Surrogate-model predictions

Calculations on a nearest-neighbor pair of Mg substituting for Si and a B atom occupying a C site in 4H-SiC with surrogate HSE06 (remark: shallow levels aren't counted) yield a charge transition level (+1/0) below the conduction band minimum of 2.71 eV.
Calculations on the Lu_Al-S_O complex in α-Al2O3 (R-3c) with ML-predicted HSE06 yield a binding energy, neutral complex from neutral partners of 0.09 eV.
Calculations on Se on the O site next to Sr in place of one Hf atom in monoclinic HfO2 with surrogate HSE06 (remark: shallow levels aren't counted) yield a transition level above valence band (+2/0) of 1.87 eV.
With surrogate HSE06, we obtain for the Ta interstitial with charge +2 in YF3 (orthorhombic) a migration barrier of 1.75 eV.